# A fitted model's guesses for materials that may not exist

Compound & Space group & Method & sum of infrared (IR) band intensities [km/mol] \\
\hline
cubic Lu$_{2}$Ge$_{2}$O$_{7}$ & Fd$\bar{3}$m, cubic & ML-r2SCAN and HSE06 & 8754 \\
Ba2SiSeS3 & Immm & ML-r2SCAN & 2953 \\
In2MgIrO6 & I4/m & ML-r2SCAN and HSE06 & 7421 \\
K4Li2Zn2Ag4Te7 & C2/c & ML-r2SCAN & 2337 \\
triclinic La$_{8}$PdTa$_{6}$WO$_{32}$ & P1, triclinic & ML-r2SCAN+U and HSE06 & 48618 \\
rhombohedral Cs$_{2}$NiSnGeF$_{11}$ & R$\bar{3}$, rhombohedral & ML-r2SCAN+U and HSE06 & 3063 \\
monoclinic PbB$_{2}$O$_{5}$ & C2/m, monoclinic & ML-r2SCAN & 8470 \\
LiScMo2O8 & P-3m1 & ML-r2SCAN & 12315 \\
HgB2O4 & R3c & ML-r2SCAN & 7156 \\
triclinic K$_{4}$CoP$_{2}$S$_{8}$ & P$\bar{1}$, triclinic & ML-r2SCAN & 3762 \\
monoclinic RhSbSe$_{4}$ & C2/m, monoclinic & ML-r2SCAN+rVV10 and r2SCAN & 903 \\
cubic CaMg$_{6}$BeTe$_{8}$ & P$\bar{4}$3m, cubic & ML-r2SCAN+rVV10 and r2SCAN & 4263 \\
monoclinic Lu$_{2}$CoPtO$_{6}$ & P2$_{1}$/c, monoclinic & ML-r2SCAN+U and HSE06 & 6473 \\
orthorhombic CdZnGe$_{2}$P$_{4}$ & Pmm2, orthorhombic & ML-r2SCAN & 2004 \\
triclinic Ba$_{2}$SrYInTe$_{2}$Se$_{4}$ & P$\bar{1}$, triclinic & ML-r2SCAN+rVV10 and r2SCAN & 2274 \\
rhombohedral SrZrN$_{2}$ & R$\bar{3}$m, rhombohedral & ML-r2SCAN & 9692 \\
Sr4MgNb4Zn4O19 & R3 & ML-r2SCAN & 31645 \\
triclinic CaAsO$_{3}$ & P$\bar{1}$, triclinic & ML-r2SCAN & 3076 \\
orthorhombic Cu$_{2}$SnGeS$_{4}$ & Pmn2$_{1}$, orthorhombic & ML-r2SCAN & 2667 \\
monoclinic Gd$_{2}$Si$_{2}$O$_{7}$ & C2/m, monoclinic & ML-r2SCAN and HSE06 & 9749 \\
LiPF6 & R-3 & ML-r2SCAN & 2870 \\
orthorhombic Na$_{2}$Li$_{3}$Au$_{5}$Se$_{4}$O$_{6}$ & Cmcm, orthorhombic & ML-r2SCAN & 6334 \\
In4SnO8 & R3m & ML-r2SCAN & 8605 \\
hexagonal Mg$_{3}$TiO$_{4}$ & P$\bar{6}$2m, hexagonal & ML-r2SCAN+U and HSE06 & 5375 \\